Formula  Method  Electron barrier [eV]
gallium (010) deposited on Sr-terminated orthorhombic perovskite-structured strontium hafnate (010)  ML-r2SCAN+rVV10 with HSE06 band edges  2.04
CuZn (110) deposited on lithium niobate-structured lithium niobate (11−20)  ML-r2SCAN+rVV10 with HSE06 band edges  0.75
rhodium (111) deposited on ilmenite-structured magnesium titanate (0001)  ML-r2SCAN+rVV10 with HSE06 band edges  2.28
copper (001) deposited on scheelite-structured barium tungstate (101)  ML-r2SCAN+rVV10 with HSE06 band edges  2.44